Estimated by a model fitted to DFT

## TiAl(101) grown on Ag(110)
ML-predicted r2SCAN+rVV10 results
work of separation: 2.36 J/m²

## TaB2(0001) grown on ZnTe(110)
ML-predicted r2SCAN+rVV10 results
remark: this method failed a lab check: work of separation
work of separation: 2.1 J/m²

## P4/mmm FeNi(001) on Fm-3m Xe(110)
ML-predicted r2SCAN+rVV10 results
remark: this method failed a lab check: work of separation
work of separation: 0.02 J/m²

## TiRe(111) grown on Rh(111)
ML-predicted r2SCAN+rVV10 results
work of separation: 5.13 J/m²

## ilmenite-type CaSnO3(0001) grown on Ba3As2O8(0001)
ML-predicted r2SCAN+rVV10 results
work of separation: 1.54 J/m²

## P4/nmm LaSF(001) on F-43m ZnSe(100)
ML-predicted r2SCAN+rVV10 results
work of separation: 0.85 J/m²

## NaTmS2(10-14) grown on Sr3Ti2O7(001)
ML-predicted r2SCAN+rVV10 results
work of separation: 1.29 J/m²

## Ta4AlC3(0001) grown on Ca4As2O(101)
ML-predicted r2SCAN+rVV10 results
remark: this method failed a lab check: work of separation
work of separation: 1.84 J/m²

## Pd(100) grown on Bi2O2Se(112)
ML-predicted r2SCAN+rVV10 results
remark: this method failed a lab check: work of separation
work of separation: 1.82 J/m²

## Ti3Al(20-21) grown on MoC(11-20)
ML-predicted r2SCAN+rVV10 results
work of separation: 5.29 J/m²

## rhombohedral Al2O3(01-12) grown on YFeO3(110)
ML-predicted r2SCAN+rVV10 results
work of separation: 2.41 J/m²

## TbHg(111) grown on ScAl3(111)
ML-predicted r2SCAN+rVV10 results
work of separation: 2.13 J/m²